Estimates for ideal, clean interfaces

Calculations on a Fe3Al(100)/HoAs(100) junction with ML-estimated r2SCAN+rVV10 yield an interfacial work of separation of 2.79 J/m².

With ML-estimated r2SCAN+rVV10, we obtain for Im-3m Mo(110) on P-3m1 MgBr2(0001) (remark: this method failed a lab check: work of separation) an interfacial work of separation of 0.34 J/m².

Calculations on a Mo(100)/KZnF3(110) junction with ML-estimated r2SCAN+rVV10 (remark: this method failed a lab check: work of separation) yield an interfacial work of separation of 1.57 J/m².

With ML-estimated r2SCAN+rVV10, we obtain for a VH2(111)/CaF2(111) junction (remark: this method failed a lab check: work of separation) an interfacial work of separation of 0.42 J/m².